Calculated results with some random noise added

Calculations on the N-on-O substitution immediately neighbouring In substituting for Sn in rutile SnO2 with approximate HSE06 yield a +3/-1 charge-state transition energy above the VBM of 1.59 eV.
With approximate HSE06, we obtain for an empty In lattice site paired with a single O vacancy at nearest-neighbour distance in bixbyite In2O3 (remark: the host may rearrange around v_In–v_O(+2)) a transition level above valence band (+2/-1) of 1.36 eV.
Calculations on Ga in place of one Zr atom beside an Al atom occupying a Zr site in monoclinic ZrO2 with approximate HSE06 (remark: the host may rearrange around Al_Zr–Ga_Zr(+2); the host may rearrange around Al_Zr–Ga_Zr(+1)) yield a location of ε(+2/+1) above the valence band edge of 0.18 eV.
Calculations on a V_F vacancy paired with a H atom at an interstitial site in fluorite CaF2 with approximate HSE06 (remark: the atom fills the vacancy) yield a ε(+2/0) referenced to the valence band edge of 4.72 eV.
Calculations on the Ge_Al-N_i complex in wurtzite AlN with approximate HSE06 yield a E(0/-2) − E_VBM of 4.21 eV.
Calculations on Sr on Hf's site in HfZrO4 in Pc (an ordered alloy) with approximate HSE06 (remark: the host may rearrange around Sr_Hf(+1)) yield a ε(+1/0) above the valence band maximum of 0.21 eV.
With approximate HSE06, we obtain for one Bi atom in place of a host Si atom and the N interstitial on neighbouring sites in diamond cubic Si a +2/+1 thermodynamic level (from VBM) of 0.55 eV.
With approximate HSE06, we obtain for the nearest-neighbour configuration of C on the N sublattice and Ge at a site normally held by Si in beta-Si3N4 (remark: some electrons of C_N–Ge_Si(-3) may be the host's own) a transition level above valence band (-1/-3) of 5.2 eV.
With approximate HSE06, we obtain for a vacant oxygen site next to a V_O vacancy in α-quartz SiO2 in P3221 a location of ε(0/-1) above the valence band edge of 7.29 eV.
With approximate HSE06, we obtain for Na substituting for Sn next to the In_Sn substitutional defect in alpha-SnO in P4/nmm a transition level above valence band (0/-2) of 0 eV.
Calculations on the Si_Hf-Sr_Hf pair in monoclinic HfO2 in P21/c with approximate HSE06 (remark: some electrons of Si_Hf–Sr_Hf(-4) may be the host's own) yield a ε(-2/-4) − E_V of 5.4 eV.
Calculations on interstitial hydrogen beside a Ge_Al substitution in alpha-Al2O3 in R-3c with approximate HSE06 yield a 0/-1 ionization level above the VBM of 5.71 eV.
With approximate HSE06, we obtain for a nearest-neighbor pair of substitutional N on the O sublattice and a N_O substitution in rutile GeO2 (remark: the host may rearrange around N_O–N_O(+4)) a (+4/+3) level measured from the valence band maximum of 0.46 eV.
Calculations on interstitial H beside Hf substituting for Y in cubic Y2O3 with approximate HSE06 yield a transition level above valence band (0/-1) of 5.5 eV.
With approximate HSE06, we obtain for the C_P-C_P complex in zinc-blende InP a thermodynamic +2/-2 level above the valence band of 0.89 eV.
Calculations on C replacing a S atom paired with a Se atom occupying a S site in 2H-MoS2 in P63/mmc with approximate HSE06 (remark: C_S–Se_S(-1) has its parts in two layers; C_S–Se_S(-2) has its parts in two layers) yield a (-1/-2) level measured from the valence band maximum of 1.77 eV.
Calculations on substitutional B on the Si site as a nearest neighbour of a vacant Si site in 4H-SiC in P63mc with approximate HSE06 (remark: B_Si–v_Si(+1) can rearrange into a lower defect; B_Si–v_Si(0) can rearrange into a lower defect; B_Si–v_Si can rearrange into a lower defect; at or just beyond a band edge in HSE06) yield a ε(+1/0) − E_V of 0.03 eV.
With approximate HSE06, we obtain for an interstitial H atom directly beside substitutional Hf on the La site in hexagonal La2O3 in P-3m1 a thermodynamic charge transition level (+2/0) from the valence band of 3.26 eV.
Calculations on B on the Si site paired with P on the Si site in sinoite (Si2N2O) with approximate HSE06 yield a +1/0 level, VBM-referenced of 0.29 eV.
Calculations on Zn on Ga's site next to a vacancy of Ga in zinc-blende GaAs with approximate HSE06 (remark: Zn_Ga–v_Ga can rearrange into a lower defect) yield a -3/-4 charge-state transition energy above the VBM of 1.51 eV.
Calculations on the N_C substitutional defect as a nearest neighbour of one Si atom in place of a host C atom in C in Fd-3m with approximate HSE06 yield a thermodynamic charge transition level (+1/0) from the valence band of 3.88 eV.
With approximate HSE06, we obtain for a complex of the O vacancy and the P_Si substitutional defect at nearest-neighbour separation in zircon, ZrSiO4 a transition level above valence band (-1/-3) of 5.4 eV.
Calculations on La at a site normally held by Hf with Y occupying one Hf site as its nearest neighbour in HfSiO4 in I41/amd with approximate HSE06 yield a transition level for 0/-1 relative to the VBM of 0.46 eV.
Calculations on F on the N site beside As substituting for N in wurtzite GaN with approximate HSE06 yield a E(+2/0) − E_VBM of 2.06 eV.
With approximate HSE06, we obtain for a complex of F substituting for O and a missing O atom in cubic Sc2O3 in Ia-3 a transition level above valence band (0/-1) of 5.36 eV.
Calculations on the Mg_B-V_N pair in h-BN with approximate HSE06 yield a -1/-2 level, VBM-referenced of 5.84 eV.
Calculations on a vacant oxygen site next to a vacancy on the titanium site in anatase TiO2 with approximate HSE06 (remark: the host may rearrange around v_O–v_Ti(+1)) yield a ε(+1/-2) above the valence band maximum of 1.62 eV.